Output of a DFT surrogate for known or invented materials (not calculations).

formula, symmetry, system, theory, remark, result
Mg₅Pd₂Rh₂RuSc₄, "Immm, no. 71", -, ML-r²SCAN, -, plasma frequency 3.52 eV
LuB₄ (lutetium tetraboride), "P4/mbm, no. 127", (301)-oriented surface, ML-r²SCAN, -, work function 3.94 eV
NiCoSb₂ (nickel cobalt antimonide), "P3̄m1, no. 164", (101̄0)-oriented surface, ML-RPBE, -, adsorption energy of H by RPBE -0.24 eV
Ti₃AlC₂/ZnSe (001) Schottky junction, -, -, ML-r²SCAN, -, interface energy -1.32 J/m²
Cs2NaSbF6, Fm-3m, -, ML-rev-vdW-DF2, -, formation energy -2.72 eV per atom
Sr3GeCu2O6, Cm, -, ML-r²SCAN, without LO-TO splitting, highest zone-center phonon 762 cm⁻¹
"LaGaₓSc₁₋ₓO₃ (x = 0.75)/BiGaO₃ interface, pseudomorphic on LaGaO₃(001)", -, -, an ML model of a dielectric-dependent hybrid+SOC, this method failed a lab check, hole barrier from the first layer into the second -1.07 eV
BS₇SbSr₃(001) surface, "Pnma, no. 62", from the bulk band edges, ML-r2SCAN+rVV10, -, ionization energy 5.91 eV